Estimated by a model fitted to DFT

formula, theory, remark, result
I41/amd YPO4(110) on P63mc AlN(10-10), estimated r2SCAN+rVV10, -, work of separation (WoS) 1.19 J/m^2
TiO2 (101) (I4_1/amd)/GeS (100) interface, estimated r2SCAN+rVV10, -, work of separation (WoS) 0.34 J/m^2
Cmce P(010) on Fd-3m MgAl2O4(110), estimated r2SCAN+rVV10, -, work of separation (WoS) 0.38 J/m^2
Fddd TiGe2(010) on Fm-3m Cs2TeBr6(111), estimated r2SCAN+rVV10, this method failed a lab check: work of separation, work of separation (WoS) 0.45 J/m^2
In(101) on Nb2C(0001) (anti-CdI2 structure), estimated r2SCAN+rVV10, "this method has passed no lab check, and failed one on pairs that react", interfacial cleavage energy 3.27 J/m^2
Re (0001)/Sc-terminated ScB2 (0001) (aluminium diboride type), estimated r2SCAN+rVV10, "this method has passed no lab check, and failed one on pairs that react", interfacial cleavage energy 4.11 J/m^2
PdSb2 (110)/RbTbSe2 (10-14) interface, estimated r2SCAN+rVV10, this method failed a lab check: work of separation, work of separation (WoS) 0.62 J/m^2
NiGe (101)/Cr3C (011) interface, estimated r2SCAN+rVV10, -, work of separation (WoS) 3.88 J/m^2